props['Mn2MgB2']['ML-estimated polycrystalline Poisson's ratio'] = '0.20'